Surrogate-model predictions

tetragonal Ti₂N(111) on top of tetragonal Ta₂B(101)
functional: ML-predicted r2SCAN+rVV10
ideal work of separation: 4.21 J/m2